Surrogate-model predictions

When the rutile RuO2(100)/rhombohedral BaSiF6(11-20) interface is calculated with ML-r2SCAN+rVV10 (remark: this method failed a lab check: work of separation), the work of separation W_sep is 0.3 J m-2.
We ran ML-r2SCAN+rVV10 on the Cd(0001)/W-terminated CuAl2-type W2B(001) interface (remark: this method has passed no lab check, and failed one on pairs that react) and found that its work of separation W_sep is 2.62 J m-2.
We ran ML-r2SCAN+rVV10 on P63/mmc Zr2InN(0001) on F-43m InP(111)A (remark: this method failed a lab check: work of separation) and found that its work of separation W_sep is 3.03 J m-2.
When the orthorhombic HfTe5(010)/cubic Ir(110) interface is calculated with ML-r2SCAN+rVV10, the work of separation W_sep is 1.89 J m-2.
When the trigonal PtSe2(0001)/α-Al(111) interface is calculated with ML-r2SCAN+rVV10, the work of separation W_sep is 0.73 J m-2.
We ran ML-r2SCAN+rVV10 on the Ta(110)/aluminium diboride-type YB2(10−11) interface (remark: this method has passed no lab check, and failed one on pairs that react) and found that its work of separation W_sep is 3.41 J m-2.
When the cubic SrMg(100)/hexagonal Dy(10-10) interface is calculated with ML-r2SCAN+rVV10, the work of separation W_sep is 1.6 J m-2.
We ran ML-r2SCAN+rVV10 on the Pt(111)/C49-type HfSi2(111) interface (remark: this method has passed no lab check, and failed one on pairs that react) and found that its work of separation W_sep is 4.52 J m-2.
We ran ML-r2SCAN+rVV10 on Cmc21 Mg2PN3(100) on R-3m CdCN2(01-12) and found that its work of separation W_sep is 1.24 J m-2.
When the NaCl-type HoS(100)/cubic ZnS(100) interface is calculated with ML-r2SCAN+rVV10 (remark: this method failed a lab check: work of separation), the work of separation W_sep is 1.31 J m-2.
When the monoclinic CuAl(10-1)/orthorhombic Pd2B(101) interface is calculated with ML-r2SCAN+rVV10, the work of separation W_sep is 2.96 J m-2.
We ran ML-r2SCAN+rVV10 on P4/mmm TiAl(110) on Fd-3m HfW2(100) and found that its work of separation W_sep is 4.28 J m-2.
When the Hf(0001)/Fe2P-type Pd2Si(10−11) interface is calculated with ML-r2SCAN+rVV10 (remark: this method has passed no lab check, and failed one on pairs that react), the work of separation W_sep is 3.91 J m-2.
We ran ML-r2SCAN+rVV10 on the Pt(111)/rock salt-type LiF(001) interface (remark: this method failed a lab check: a work of adhesion's change between two substrates) and found that its work of separation W_sep is 0.51 J m-2.
We ran ML-r2SCAN+rVV10 on the L12 NbRh3(110)/tetragonal AgAuF4(110) interface (remark: this method failed a lab check: work of separation) and found that its work of separation W_sep is 3.56 J m-2.
When the CsCl-type TmTl(110)/L12 NbRh3(110) interface is calculated with ML-r2SCAN+rVV10, the work of separation W_sep is 3.95 J m-2.